Machine-learning estimates, not calculations

Within surrogate r2SCAN+rVV10, Pm-3m ZrIr3(111) on C2/c SrGa4O7(100) (remark: this method failed a lab check: work of separation) is found to have an ideal work of separation of 2.82 J m⁻².

Within surrogate r2SCAN+rVV10, LaP (100) with an Ag (100) overlayer (remark: this method failed a lab check: work of separation) is found to have an ideal work of separation of 1.31 J m⁻².

I4/mmm Ba4Sb2O(001) on I41/a CaZnF4(001) was studied in surrogate r2SCAN+rVV10, where its ideal work of separation equals 0.78 J m⁻².

Within surrogate r2SCAN+rVV10, GaS (0001) with a TiC (100) overlayer (remark: this method failed a lab check: work of separation) is found to have an ideal work of separation of 0.46 J m⁻².

Within surrogate r2SCAN+rVV10, Al (111)/VC (001) (remark: this method has passed no lab check, and failed one on pairs that react) is found to have an ideal work of separation of 1.79 J m⁻².

Fe3C (110) with a Ti4O5 (100) overlayer was studied in surrogate r2SCAN+rVV10, where its ideal work of separation equals 2.93 J m⁻².

Within surrogate r2SCAN+rVV10, Ba3SiO5 (001) with a CaZnF4 (001) overlayer is found to have an ideal work of separation of 0.95 J m⁻².

ZrN (100) with an Au (110) overlayer was studied in surrogate r2SCAN+rVV10, where its ideal work of separation equals 2.18 J m⁻².

Within surrogate r2SCAN+rVV10, TeO2 (100) with a Zr5Te4 (110) overlayer (remark: this method failed a lab check: work of separation) is found to have an ideal work of separation of 1.52 J m⁻².

Li3N (11-20) with a Cr5B3 (112) overlayer was studied in surrogate r2SCAN+rVV10 (remark: this method failed a lab check: work of separation), where its ideal work of separation equals 3.25 J m⁻².

Sc (0001)/ε-TaN-type TaN (11−20) was studied in surrogate r2SCAN+rVV10 (remark: this method has passed no lab check, and failed one on pairs that react), where its ideal work of separation equals 3.94 J m⁻².

Within surrogate r2SCAN+rVV10, Pt2B (0001) with a TiSi (110) overlayer is found to have an ideal work of separation of 3.54 J m⁻².

FeAs2 (010) with a TiC (100) overlayer was studied in surrogate r2SCAN+rVV10 (remark: this method failed a lab check: work of separation), where its ideal work of separation equals 1.28 J m⁻².

BaBiO3 (111) with a DyH2 (110) overlayer was studied in surrogate r2SCAN+rVV10 (remark: this method failed a lab check: work of separation), where its ideal work of separation equals 3.12 J m⁻².

Within surrogate r2SCAN+rVV10, ZnSe (111)A with a VH2 (111) overlayer (remark: this method failed a lab check: work of separation) is found to have an ideal work of separation of 0.66 J m⁻².

K(110) on Mo2C(110) (ζ-Fe2N structure) was studied in surrogate r2SCAN+rVV10 (remark: this method has passed no lab check, and failed one on pairs that react), where its ideal work of separation equals 1.06 J m⁻².

ZrSiS (001) with a PaN (100) overlayer was studied in surrogate r2SCAN+rVV10, where its ideal work of separation equals 2.26 J m⁻².

Within surrogate r2SCAN+rVV10, tetragonal ZrO2 (001) with a TlInS2 (0001) overlayer is found to have an ideal work of separation of 0.27 J m⁻².

Within surrogate r2SCAN+rVV10, P6/mmm NbAu2(11-20) on Fd-3m MgAl2O4(100) (remark: this method failed a lab check: work of separation) is found to have an ideal work of separation of 1.86 J m⁻².

Within surrogate r2SCAN+rVV10, Fd-3m LaMg2(100) on P-3m1 TiSe2(0001) is found to have an ideal work of separation of 1.72 J m⁻².

Within surrogate r2SCAN+rVV10, I-42m V3S(110) on P-3m1 CaMg2Bi2(10-11) (remark: this method failed a lab check: work of separation) is found to have an ideal work of separation of 1.25 J m⁻².

Within surrogate r2SCAN+rVV10, CaMg2Sb2 (0001) with a Sr (0001) overlayer (remark: this method failed a lab check: work of separation) is found to have an ideal work of separation of 0.87 J m⁻².

Na (110)/La2SiO5 (100) was studied in surrogate r2SCAN+rVV10 (remark: this method failed a lab check: a work of adhesion's change between two substrates), where its ideal work of separation equals 0.71 J m⁻².

AgScSe2 (10-10) with a WSe2 (0001) overlayer was studied in surrogate r2SCAN+rVV10, where its ideal work of separation equals 0.26 J m⁻².

F-43m HfPdSn(100) on P42/m PdS(001) was studied in surrogate r2SCAN+rVV10, where its ideal work of separation equals 2.87 J m⁻².

Within surrogate r2SCAN+rVV10, MgPd (110) with a TiSi (110) overlayer is found to have an ideal work of separation of 2.4 J m⁻².

LiCl (100) with an Er (0001) overlayer was studied in surrogate r2SCAN+rVV10 (remark: this method failed a lab check: work of separation), where its ideal work of separation equals 0.5 J m⁻².

Ag (110) with a LiZn (111) overlayer was studied in surrogate r2SCAN+rVV10, where its ideal work of separation equals 1.82 J m⁻².

Within surrogate r2SCAN+rVV10, Hf (0001) with a Pt3Si (11-1) overlayer is found to have an ideal work of separation of 5.39 J m⁻².

Within surrogate r2SCAN+rVV10, YMg (110) with a Ti (10-10) overlayer is found to have an ideal work of separation of 2.71 J m⁻².

Within surrogate r2SCAN+rVV10, Mg2Si (110) with an Yb (110) overlayer (remark: this method failed a lab check: work of separation) is found to have an ideal work of separation of 1.52 J m⁻².

Within surrogate r2SCAN+rVV10, LaOF (100) with a Mo3Ga (110) overlayer (remark: this method failed a lab check: work of separation) is found to have an ideal work of separation of 1.86 J m⁻².